Machine-learning estimates, not calculations

[ML-estimated r2SCAN+rVV10] orthorhombic Ag2GeS3(010) with an orthorhombic KAs(010) overlayer: work per unit area to separate the interface into two free surfaces = 0.58 J m-2
[ML-estimated r2SCAN+rVV10] bcc Mo(100) with a fcc Au(100) overlayer: work per unit area to separate the interface into two free surfaces = 3.57 J m-2
[ML-estimated r2SCAN+rVV10] cubic SrCl2(110) with a trigonal Zr5Te6(11-20) overlayer (remark: this method failed a lab check: work of separation): work per unit area to separate the interface into two free surfaces = 0.58 J m-2
[ML-estimated r2SCAN+rVV10] Ti(0001) on MgF2(101) (rutile structure) (remark: this method failed a lab check: a work of adhesion's change between two substrates): reversible work per unit area to separate the interface into two free surfaces = 1.16 J m-2
[ML-estimated r2SCAN+rVV10] tetragonal Co2B(101) with a hexagonal Tc(0001) overlayer: work per unit area to separate the interface into two free surfaces = 5.15 J m-2
[ML-estimated r2SCAN+rVV10] cubic Pd3Sn(110) with a B2 HoRh(110) overlayer: work per unit area to separate the interface into two free surfaces = 3.31 J m-2
[ML-estimated r2SCAN+rVV10] rhombohedral Bi2Se3(0001) with a cubic PtAl(100) overlayer (remark: this method failed a lab check: work of separation): work per unit area to separate the interface into two free surfaces = 0.75 J m-2
[ML-estimated r2SCAN+rVV10] Cmcm HfSi2(001) on Pnma Pd3B(010): work per unit area to separate the interface into two free surfaces = 3.3 J m-2
[ML-estimated r2SCAN+rVV10] rhombohedral YOF(0001) with a cubic PtSn2(111) overlayer (remark: this method failed a lab check: work of separation): work per unit area to separate the interface into two free surfaces = 0.28 J m-2
[ML-estimated r2SCAN+rVV10] Al(111) in contact with TiC(110) (remark: this method has passed no lab check, and failed one on pairs that react): reversible work per unit area to separate the interface into two free surfaces = 3.76 J m-2
[ML-estimated r2SCAN+rVV10] half-Heusler YPtSb(110) with a tetragonal Sn(100) overlayer (remark: this method failed a lab check: work of separation): work per unit area to separate the interface into two free surfaces = 1.38 J m-2
[ML-estimated r2SCAN+rVV10] cubic CoGa(110) with a tetragonal TiSb2(110) overlayer: work per unit area to separate the interface into two free surfaces = 2.23 J m-2
[ML-estimated r2SCAN+rVV10] SnSe(010) (Cmcm) with a tetragonal V5Si3(100) overlayer (remark: this method failed a lab check: work of separation): work per unit area to separate the interface into two free surfaces = 2.37 J m-2
[ML-estimated r2SCAN+rVV10] Pd(001) in contact with rutile-type GeO2(101) (remark: this method failed a lab check: a work of adhesion's change between two substrates): reversible work per unit area to separate the interface into two free surfaces = 1.56 J m-2
[ML-estimated r2SCAN+rVV10] tetragonal SrHBr(001) with an orthorhombic YSi(001) overlayer (remark: this method failed a lab check: work of separation): work per unit area to separate the interface into two free surfaces = 0.39 J m-2
[ML-estimated r2SCAN+rVV10] I4mm BaSrTi2O6(100) [perovskite (110)] on Fm-3m NaCl(110): work per unit area to separate the interface into two free surfaces = 0.64 J m-2
[ML-estimated r2SCAN+rVV10] delafossite PtCoO2(01-12) with a 1T'-MoTe2(001) overlayer: work per unit area to separate the interface into two free surfaces = 0.82 J m-2
[ML-estimated r2SCAN+rVV10] La(111) on C(111) (diamond structure) (remark: this method failed its lab check): reversible work per unit area to separate the interface into two free surfaces = 1.81 J m-2
[ML-estimated r2SCAN+rVV10] cubic ZrC(100) with a cubic PtAl(110) overlayer: work per unit area to separate the interface into two free surfaces = 2.64 J m-2
[ML-estimated r2SCAN+rVV10] rhombohedral RbSmO2(10-11) with a hexagonal PtSn(10-10) overlayer (remark: this method failed a lab check: work of separation): work per unit area to separate the interface into two free surfaces = 0.9 J m-2
[ML-estimated r2SCAN+rVV10] Bi(0001) in contact with IrO2(100) (remark: this method has passed no lab check, and failed one on pairs that react): reversible work per unit area to separate the interface into two free surfaces = 1.3 J m-2
[ML-estimated r2SCAN+rVV10] tetragonal Nb21S8(100) with a hexagonal Nb3Se4(11-20) overlayer: work per unit area to separate the interface into two free surfaces = 2.08 J m-2
[ML-estimated r2SCAN+rVV10] Ta(110) in contact with MoSi2(110) (remark: this method has passed no lab check, and failed one on pairs that react): reversible work per unit area to separate the interface into two free surfaces = 4.73 J m-2
[ML-estimated r2SCAN+rVV10] cubic InAs(100) with a hexagonal PtSn(10-11) overlayer (remark: this method failed a lab check: work of separation): work per unit area to separate the interface into two free surfaces = 1.61 J m-2